All values below are estimates from a machine-learned model of what the named method would give, not calculations or measurements. Some random noise has been added.

Turning to S on the Si sublattice directly beside an interstitial F atom in silicon (remark: all defects neutral), the ML-predicted HSE06 pairwise binding energy amounts to about 2.0 eV.
In this work, the neutral-pair binding energy (positive when the pair is more stable than its separate neutral parts) for vanadium occupying one Ge site immediately neighbouring interstitial Na in SiGe (F-43m) at the ML-predicted HSE06 level is about 0.7 eV.
Method: ML-predicted HSE06; property: defect-pair binding energy (all species neutral, positive for attraction); structure: substitutional In on the Ge site with one N atom in an interstitial position as its nearest neighbour in SiGe, ordered as zinc blende (the real alloy is random); value: 0.9 eV.
ML-predicted HSE06 neutral complex binding energy for the Fe interstitial paired with substitutional Cu on the Ge site at nearest-neighbour distance in Ge (Fd-3m): 2.0 eV.
For the neutral complex binding energy of substitutional Br on the Si site as a nearest neighbour of one O atom in place of a host Si atom in silicon, ML-predicted HSE06 yields 2.8 eV.
As for Fe at an interstitial site and interstitial Zr in adjacent positions in the Si lattice, the binding energy (neutral pair relative to its separate neutral parts, positive if bound) with ML-predicted HSE06 comes out at about 1.35 eV.
Note that the ML-predicted HSE06 association energy (energy released on pairing, with all species neutral) for a single H interstitial immediately neighbouring one Bi atom in place of a host Ge atom in SiGe, ordered as zinc blende (the real alloy is random) is about 0.48 eV.
For a system consisting of a defect pair in germanium with a substitutional Mg atom next to an interstitial Ta atom, the ML-predicted HSE06 neutral-pair binding energy is 2.09 eV.
